Machine-learning estimates, not calculations

At the ML-predicted r2SCAN+rVV10 level, F-43m CuCl(110) deposited on F-43m ZnTe(110) shows a work of separation W_sep of 0.2 J/m2.
According to ML-predicted r2SCAN+rVV10, Im-3m Ta(110) deposited on R-3c LaCuO3(01-12) has a work of separation W_sep of 7.68 J/m2.
According to ML-predicted r2SCAN+rVV10, P63mc CdS(0001)A on P63/mmc BN(0001) has a work of separation W_sep of 0.29 J/m2.
According to ML-predicted r2SCAN+rVV10, Pm-3m PrB6(111) on Pm-3n V3Ge(111) has a work of separation W_sep of 3.21 J/m2.
At the ML-predicted r2SCAN+rVV10 level, Fm-3m NiSi2(111) deposited on P-3m1 Ho2O2Se(0001) (remark: this method failed a lab check: work of separation) shows a work of separation W_sep of 2.01 J/m2.
At the ML-predicted r2SCAN+rVV10 level, P4mm BaTiO3(110) on Fddd Sc2Te3(001) shows a work of separation W_sep of 1.26 J/m2.
At the ML-predicted r2SCAN+rVV10 level, Pm-3n V3Sn(100) deposited on P42/mnm IrO2(110) shows a work of separation W_sep of 4.39 J/m2.
According to ML-predicted r2SCAN+rVV10, C2/m NbSb2(20-1) deposited on F-43m BN(110) (remark: this method failed a lab check: work of separation) has a work of separation W_sep of 0.43 J/m2.
According to ML-predicted r2SCAN+rVV10, CoAl(110) on CoSi(001) (FeSi structure) (remark: this method has passed no lab check, and failed one on pairs that react) has a work of separation W_sep of 3.6 J/m2.
At the ML-predicted r2SCAN+rVV10 level, P4/mmm TaRu(111) deposited on P42/mnm CoGa3(111) shows a work of separation W_sep of 4.07 J/m2.
At the ML-predicted r2SCAN+rVV10 level, Fm-3m TiN(100) deposited on Cmcm Zr3AlN(010) shows a work of separation W_sep of 2.34 J/m2.
According to ML-predicted r2SCAN+rVV10, Cmcm Pd3Te2(010) deposited on Pnnm NiSb2(110) has a work of separation W_sep of 2.11 J/m2.